Neural-network predictions for materials that may not exist

Mg3Si3Sb8As6 in Ama2, orthorhombic
functional: ML-r2SCAN+rVV10
average lattice thermal conductivity κ_L at room temperature without isotope scattering (Boltzmann transport equation, r2SCAN): 3.3 W/m-K

MgBe2S3 in Cmc2_1, orthorhombic, temperature: 300
functional: ML-r2SCAN+rVV10
average lattice thermal conductivity κ_L at room temperature without isotope scattering (Boltzmann transport equation, r2SCAN): 25.3 W/m-K

SnZn2S3 in I-4m2, temperature: 300
functional: ML-r2SCAN+rVV10
average lattice thermal conductivity κ_L at room temperature without isotope scattering (Boltzmann transport equation, r2SCAN): 4.8 W/m-K

NaCoF4 in P-4, at 300 K
functional: ML-r2SCAN+U
monoisotopic lattice thermal conductivity: 1.35 W/m-K

BeSnAs2 in Pmc2_1, orthorhombic, temperature: 300
functional: ML-r2SCAN meta-GGA
average lattice thermal conductivity κ_L at room temperature without isotope scattering (Boltzmann transport equation, r2SCAN): 30.4 W/m-K

MgGeN2 in Pna2_1, orthorhombic
functional: ML-r2SCAN meta-GGA
average lattice thermal conductivity κ_L at room temperature without isotope scattering (Boltzmann transport equation, r2SCAN): 71 W/m-K

Cs4Cd3Zn3Ge2Se12 in Pmma, orthorhombic
functional: ML-r2SCAN meta-GGA
average lattice thermal conductivity κ_L at room temperature without isotope scattering (Boltzmann transport equation, r2SCAN): 0.46 W/m-K

SrLaFe3O7 in Cmm2, orthorhombic, at 300 K
functional: ML-r2SCAN meta-GGA
monoisotopic lattice thermal conductivity: 1.70 W/m-K